Surrogate-model predictions

Pnma SrZrO3(001) on Fm-3m ThO2(110) by ML-r2SCAN+rVV10 → work of separation (WoS) 1.27 J m-2
Ag (100) (Fm-3m)/RuAs<sub>2</sub> (101) (Pnnm) stack by ML-r2SCAN+rVV10 (remark: this method failed a lab check: work of separation) → work of separation (WoS) 1.87 J m-2
Zr (0001) (P6<sub>3</sub>/mmc)/ScPd<sub>3</sub> (111) (Pm-3m) stack by ML-r2SCAN+rVV10 → work of separation (WoS) 3.92 J m-2
Zr<sub>2</sub>Si (101) (I4/mcm)/TiO<sub>2</sub> (112) (I4<sub>1</sub>/amd) stack by ML-r2SCAN+rVV10 (remark: this method failed a lab check: work of separation) → work of separation (WoS) 2.22 J m-2